# Neural-network predictions (not first-principles results)

| Formula | Space group | Case | Method | Remark | Result |
|---|---|---|---|---|---|
| trigonal Mo4Sb6Te17 (2-1-12) | P312 | - | ML-r2SCAN+rVV10 | - | surface energy 0.44 J/m² |
| molybdenum (110) in contact with lithium tantalate (10−10) | - | - | ML-r2SCAN+rVV10 | this method failed a lab check | work of separation 1.79 J/m² |
| orthorhombic C10H18N2S2 | Cmcm | - | ML-HSE | - | predicted band gap 4.06 eV |
| orthorhombic Rh2MgO4 | Pnma | - | ML-r2SCAN+U | without LO-TO splitting | highest zone-center phonon 685 cm⁻¹ |
| monoclinic V2Ca2MgO8 | P21/c | temperature: 300 | ML-r²SCAN | - | mean lattice thermal conductivity with one isotope of each element at 300 K by the Boltzmann equation in r2SCAN 1.76 W/(m K) |
| monoclinic Pd2O2F3 | C2/c | - | ML-r²SCAN | without LO-TO splitting | highest zone-center phonon 676 cm⁻¹ |
| tetragonal ZnAgTi2 (001) | P4mm | - | ML-r²SCAN | - | work function 4.06 eV |
| amorphous Si50P37Al13 oxide | - | - | ML-r²SCAN | a learned potential made the glass | static dielectric constant 4.20 |
| trimolybdenum silicide/gallium arsenide (100) stack | - | - | ML-r²SCAN | - | interface energy 1.56 J/m² |
| β-Al0.5In0.25Ga1.25O3/β-(Al0.75In0.25)2O3 heterojunction, coherently strained to (010)-oriented β-Ga2O3 | - | - | an ML model of a dielectric-dependent hybrid+SOC | this method failed a lab check | electron barrier from the first layer into the second 0.58 eV |
| Cu2RuRhO5 | Ibam | - | ML-r²SCAN | without LO-TO splitting | highest zone-center phonon 680 cm⁻¹ |
| orthorhombic PdAg2Zn4Sc8Mg | Pmmm | - | ML-r²SCAN | - | shear modulus 40.5 GPa |
| rhombohedral ZrMgN2 | R-3m | - | ML-r²SCAN | - | static dielectric constant 52.5 |
| I41/amd Sn(110) on Pn-3m SiC2N4(110) | - | - | ML-r2SCAN+rVV10 | this method failed a lab check | work of separation 0.43 J/m² |
| tin (100) in contact with zinc gallate (001) | - | - | ML-r2SCAN+rVV10 with HSE06 band edges | - | electron barrier 0.63 eV |
| R-3m KLaO2(10-14) on I-42d AgAlSe2(110) | - | - | ML-r2SCAN+rVV10 with HSE06 band edges | - | valence offset (film less substrate) -0.52 eV |
| monoclinic WGaInN4 | C2 | - | ML-HSE | - | predicted band gap 2.98 eV |
| orthorhombic Co2CrO5Al | Pbam | - | ML-r2SCAN+U | - | electron effective mass 3.8 electron masses |
| indium (101) in contact with magnesium fluoride (110) | - | - | ML-r2SCAN+rVV10 with HSE06 band edges | - | electron barrier 2.33 eV |
| La2InAgS5 | Cmc21 | - | ML-r2SCAN+rVV10 | - | shear modulus 29.4 GPa |
| BST50 (100) [I4mm] [perovskite (110)]/copper gallium sulfide (101) [I-42d] interface | - | - | ML-r2SCAN+rVV10 with HSE06 band edges | - | valence offset (film less substrate) -2.36 eV |
| rhombohedral Pu3YNa4S8 | R-3m | - | ML-r2SCANh | - | electronic permittivity 5.01 |
| Nb5Cu4B4 | I4/m | (001) surface | ML-r²SCAN | - | surface energy 2.78 J/m² |
| Ga-doped Rh at 400 K | - | - | ML-r²SCAN | - | free energy of segregation to grain boundaries -0.34 eV |